Q: What does ML-r2SCAN give for Ca2P2Ir3W3N3 [Cmm2]?
A: The ε_2 at 633 nm is 15.9.

Q: What does ML-r2SCAN give for Ta2Pd9Sb [P4/mmm]?
A: The ε_2 at 633 nm is 33.9.

Q: What does ML-r2SCAN+rVV10 give for WTa2O6 [C2/m]?
A: The ε_2 at 633 nm is 5.5.

Q: What does ML-r2SCAN+rVV10 give for Sb2AsP [Pm]?
A: The ε_2 at 633 nm is 38.1.

Q: What does ML-r2SCAN give for Ni3Zn3Zr15Th5 [Cmmm]?
A: The ε_2 at 633 nm is 25.4.

Task: estimate the ML-r2SCAN result for Sr2Cu3SiGa4 [P-4m2].
Answer: ε_2 at 633 nm 16.2

Task: estimate the ML-r2SCAN result for Zn2CuTi3 [Pmm2].
Answer: ε_2 at 633 nm 20.3

Task: estimate the ML-r2SCAN result for Sn2Nb3Zr7B7 [Immm].
Answer: ε_2 at 633 nm 19.5

Task: estimate the ML-r2SCAN result for Tb2MgIr2 [C2/c].
Answer: ε_2 at 633 nm 19.3

Q: What does ML-r2SCAN give for Rh3IrMg4 [P4/mmm]?
A: The ε_2 at 633 nm is 11.9.

Q: What does ML-r2SCAN give for Ca2In3IrGa4 [P-4m2]?
A: The ε_2 at 633 nm is 25.6.

Q: What does ML-r2SCAN give for AlGa2P6Pt14Rh7 [F-43m]?
A: The ε_2 at 633 nm is 23.9.

Task: estimate the ML-r2SCAN result for In5PtSc [P4/mmm].
Answer: ε_2 at 633 nm 28.3

Q: What does ML-r2SCAN give for Ca2ScRhO6 [Fm-3m]?
A: The ε_2 at 633 nm is 1.9.

Task: estimate the ML-r2SCAN result for ScBa3Po2O9 [P-3m1].
Answer: ε_2 at 633 nm 1.4

Task: estimate the ML-r2SCAN result for Ti9Ni17P12Pt7 [P-6m2].
Answer: ε_2 at 633 nm 21.8

Q: What does ML-r2SCAN give for Pd4Mg4Sr3 [Immm]?
A: The ε_2 at 633 nm is 11.0.

Task: estimate the ML-r2SCAN result for Sr4PdZn [Pmmn].
Answer: ε_2 at 633 nm 7.6

Task: estimate the ML-r2SCAN result for InIr2NiB [P4/mmm].
Answer: ε_2 at 633 nm 19.8

Q: What does ML-r2SCAN give for Ba2SrZr12Rh15 [P-3c1]?
A: The ε_2 at 633 nm is 15.1.

Task: estimate the ML-r2SCAN result for Sn4Cu3PtCa2 [P-4m2].
Answer: ε_2 at 633 nm 9.6

Task: estimate the ML-r2SCAN result for MnVGe [P4/nmm].
Answer: ε_2 at 633 nm 21.5

Task: estimate the ML-r2SCAN result for ZnIrTaMg [F-43m].
Answer: ε_2 at 633 nm 28.3

Task: estimate the ML-r2SCAN result for Au6Zn5Si [Immm].
Answer: ε_2 at 633 nm 19.5